Rough figures, taken from calculations and perturbed at random

{"formula": "GaAs", "sg": "F-43m", "case": "N migration by the vacancy mechanism, zinc-blende, on As's site, paired with a vacancy of As, charge -1", "xc": "approximate r2SCAN", "remark": "The lowest form's or the saddle's largest moves, in the smaller cell and then in HSE06, add up to over 0.8 Å, so HSE06's value is less sure", "energy barrier for three-dimensional migration [eV]": 2.2}
{"formula": "monoclinic zirconium(IV) oxide", "sg": "P21/c", "case": "interstitial lithium diffusion, monoclinic, singly positive", "xc": "approximate r2SCAN", "E_m in the (1 0 0) plane [eV]": 1.21}
{"formula": "cubic yttrium aluminium garnet", "sg": "Ia-3d", "case": "interstitial magnesium diffusion, garnet, doubly positive", "xc": "approximate r2SCAN", "energy barrier for three-dimensional migration [eV]": 0.59}
{"formula": "cubic gallium(III) antimonide", "sg": "F-43m", "case": "migration of the Si_Ga–V_Ga pair, zinc-blende, doubly negative", "xc": "approximate r2SCAN", "energy barrier for three-dimensional migration [eV]": 1.92}
{"formula": "cubic zirconium(III) nitride", "sg": "Fm-3m", "case": "migration of the Ag_Zr–V_Zr pair, rock-salt", "xc": "approximate r2SCAN", "energy barrier for three-dimensional migration [eV]": 3.71}
{"formula": "cubic elemental tantalum", "sg": "Im-3m", "case": "migration of the Nb_Ta–V_Ta pair, bcc", "xc": "approximate r2SCAN", "energy barrier for three-dimensional migration [eV]": 1.16}
{"formula": "hexagonal gallium mononitride", "sg": "P63mc", "case": "interstitial boron diffusion, wurtzite, singly positive", "xc": "approximate r2SCAN", "E_m in the (0 0 1) plane [eV]": 1.26}
{"formula": "monoclinic gallium sesquioxide", "sg": "C2/m", "case": "migration of the Ti_Ga–V_Ga pair, β-phase, doubly negative", "xc": "approximate r2SCAN", "migration barrier E_m in the [0 1 0] direction [eV]": 2.26}
{"formula": "rhombohedral yttrium oxide fluoride", "sg": "R-3m", "case": "interstitial tin diffusion, rhombohedral, net charge 0", "xc": "approximate r2SCAN", "remark": "The r2SCAN search in the smaller supercell gave a path whose top lies 0.5 eV above this path's highest saddle in that same cell; In r2SCAN another form that isn't compact lies up to 0.6 eV below the one that the barrier counts from; In r2SCAN the search met a form with two or more host atoms on other elements' sites, 2.4 eV under the path's top; The lowest form's or the saddle's largest moves, in the smaller cell and then in HSE06, add up to over 0.8 Å, so HSE06's value is less sure", "E_m in the (0 0 1) plane [eV]": 0.91}
{"formula": "trigonal silicon(IV) oxide", "sg": "P3221", "case": "interstitial hafnium diffusion, α-quartz, doubly positive", "xc": "approximate r2SCAN", "remark": "The lowest form's or the saddle's largest moves, in the smaller cell and then in HSE06, add up to over 0.8 Å, so HSE06's value is less sure; At the highest saddle the closed shell isn't the lowest electronic state", "migration barrier E_m in the [0 0 1] direction [eV]": 1.61}
{"formula": "trigonal germanium(IV) oxide", "sg": "P3121", "case": "interstitial chromium diffusion, α-quartz, doubly positive, unpaired electrons: 4", "xc": "approximate HSE06", "migration barrier E_m in the [0 0 1] direction [eV]": 0.43}
{"formula": "CdTe", "sg": "F-43m", "case": "P migration by the interstitial mechanism, zinc-blende, charge -1", "xc": "approximate r2SCAN", "remark": "In r2SCAN, at the highest saddle, a mostly filled level lies 0.28 eV above the host's conduction edge, so with that method's gap the defect may not hold this charge there", "energy barrier for three-dimensional migration [eV]": 0.84}